Estimates, from a fitted model

Columns: ML-estimated thermal conductivity k [W/(m K)]; ML-estimated shear modulus μ [GPa]; ML-estimated incompressibility [GPa]; ML-estimated Young's modulus [GPa]; ML-estimated atomic volume Ω [Å³]
Sc0.07Al0.93N = 15.9 111 200 279 10.70
Sn3P4Pd = 11.2 36.1 75 94 20.9
CsK2PO4 = 0.99 14.9 37 37.7 17.97
BeSiP2 = 65 72 100 175 16.54
Cu0.8Sr0.2F2 = 1.65 26.7 69 71 12.58
FPI2 (space group I4/mcm, #140) = 1.01 4.48 7.5 11.4 33.8
Ga2TeSe6 (space group P321) = 1.14 13.8 24 35.2 26.9
Rb3Li6AgSe3S2 = 1.09 18.2 29 44.8 22.6